Estimates from a network trained on simulations for materials that may not exist (not first-principles results)

formula, method, remark, result
"interface of Ge with ZnSeTe (18.75% Te), coherently strained to (001)-oriented GaP", ML-HSE06 + spin-orbit coupling, this method failed a lab check, CBM of ZnSe₀.₈₁₂₅Te₀.₁₈₇₅ relative to Ge 0.10 eV
"interface of GaAsSb (50% Sb) with In₀.₅Al₀.₅As₀.₅Sb₀.₅, coherently strained to (001)-oriented InAs₀.₆₂₅P₀.₃₇₅", ML-HSE06 + spin-orbit coupling, this method failed a lab check, CBM of In₀.₅Al₀.₅As₀.₅Sb₀.₅ relative to GaAs₀.₅Sb₀.₅ 0.37 eV
"interface of GaAsSb (25% Sb) with Al₀.₆₈₇₅Ga₀.₃₁₂₅As₀.₆₈₇₅P₀.₃₁₂₅, coherently strained to (001)-oriented GaAs", ML-HSE06 + spin-orbit coupling, this method failed a lab check, CBM of Al₀.₆₈₇₅Ga₀.₃₁₂₅As₀.₆₈₇₅P₀.₃₁₂₅ relative to GaAs₀.₇₅Sb₀.₂₅ 0.07 eV
"interface of InAlAs (75% In) with In₀.₁₈₇₅Al₀.₄₃₇₅Ga₀.₃₇₅Sb, coherently strained to (001)-oriented InP", ML-HSE06 + spin-orbit coupling, this method failed a lab check, CBM of In₀.₁₈₇₅Al₀.₄₃₇₅Ga₀.₃₇₅Sb relative to In₀.₇₅Al₀.₂₅As 0.73 eV